# Values estimated by a neural network for possibly hypothetical materials

Within ML-r2SCAN meta-GGA, Ba₃Zr₆CoSn₃Bi₆ (space group P4/mmm) is found to have a shear elastic modulus of 28.8 GPa.